| Crystal | Symmetry | Theory | Spectral width of the indefinite-permittivity range [eV] |
|---|---|---|---|
| Lu2PtCu2 | P4/mbm | ML-r²SCAN | 0.000 |